Estimates for ideal, clean interfaces

With ML-predicted r2SCAN+rVV10, we obtain for the V (110)/MoO2 (−101) interface (remark: this method has passed no lab check, and failed one on pairs that react) an ideal work of separation (W_sep) of 4.62 J/m2.
Calculations on the Ru (0001)/MgF2 (101) interface with ML-predicted r2SCAN+rVV10 (remark: this method failed a lab check: a work of adhesion's change between two substrates) yield an ideal work of separation (W_sep) of 0.71 J/m2.
With ML-predicted r2SCAN+rVV10, we obtain for an Yb (100) [Fm-3m]/KDyS2 (10-14) [R-3m] junction (remark: this method failed a lab check: work of separation) a separation work of 1.09 J/m2.
With ML-predicted r2SCAN+rVV10, we obtain for a V (100) [Im-3m]/ZnS (110) [F-43m] junction (remark: this method failed a lab check: work of separation) a separation work of 2.38 J/m2.
With ML-predicted r2SCAN+rVV10, we obtain for an YCrO3 (110) [Pnma]/RhF3 (01-12) [R-3c] junction a separation work of 2.03 J/m2.
With ML-predicted r2SCAN+rVV10, we obtain for a Fe3Al (100) [Fm-3m]/TaS2 (0001) [P6_3/mmc] junction a separation work of 2.56 J/m2.
Calculations on a TiS2 (0001) [P-3m1]/4H SiC (0001)A junction with ML-predicted r2SCAN+rVV10 yield a separation work of 2.12 J/m2.
Calculations on a CdSe (110) [F-43m]/Cu2ZnSiTe4 (110) [I-42m] junction with ML-predicted r2SCAN+rVV10 yield a separation work of 0.65 J/m2.
With ML-predicted r2SCAN+rVV10, we obtain for an AlB2 (10-12) [P6/mmm]/Zr2Si (211) [I4/mcm] junction a separation work of 3.64 J/m2.
Calculations on a Mo2N (101) [I4_1/amd]/Sc2Si2O7 (010) [C2/m] junction with ML-predicted r2SCAN+rVV10 (remark: this method failed a lab check: work of separation) yield a separation work of 1.85 J/m2.
With ML-predicted r2SCAN+rVV10, we obtain for I4/mmm TiAl3(001) on Pnma GeSe(100) (remark: this method failed a lab check: work of separation) a separation work of 1.56 J/m2.
With ML-predicted r2SCAN+rVV10, we obtain for W(110) on CaTiO3(100) (orthorhombic perovskite structure) (remark: this method failed a lab check: a work of adhesion's change between two substrates) an ideal work of separation (W_sep) of 1.96 J/m2.